Predictions of a model fitted to DFT for possibly hypothetical materials (not simulated directly)

compound	functional	remark	interface separation energy [J/m2]
Ce(001) on top of Ta-ended tungsten carbide-type TaN(10−11)	ML-r2SCAN+rVV10	this method failed a lab check	3.24